Approximate values: calculated results with some random noise added.

Question: For Ca solute in Ru at 600 K, what is the most negative segregation energy in approximate r2SCAN? Answer: about -1.39 eV.
Note on migration of the P_{Si}–V_{Si} pair in titanium disilicide (Fddd, C54): migration barrier Em in the [1 0 0] direction with approximate r2SCAN is 0.78 eV.
The approximate r2SCAN result for the migration energy barrier E_mig (for transport at least along [0 1 1]) of Mn migration by the vacancy mechanism in CoSi2 (Fm-3m, fluorite-type, on Co's site, paired with a vacancy of Co) (remark: The search reached its limit of time before it had tried every likely hop, so a lower path is likelier than usual) is 2.14 eV.
The approximate HSE06 data give the pairing energy (positive means attraction) for (C_{Si}-V_{Si})⁻¹ formed from C_{Si}⁰ + V_{Si}⁻¹ for the V_{Si}–C_{Si} center in 3C-silicon carbide (F4̄3m) (remark: C_Si–v_Si can rearrange into a lower defect; v_Si can rearrange into a lower defect) as 0.1 eV.
The table lists the approximate r2SCAN E_mig for 3D diffusion for H interstitial migration in tantalum (Im3̄m, bcc) as about 0.04 eV.
The interfacial segregation energy (Si bulk reference) for O as an interstitial at the interface of Ge on Si(001) (1.69×10¹⁴ per cm²) (remark: a nearly equal site gives another shift), according to approximate HSE06, is about 0.0 eV.
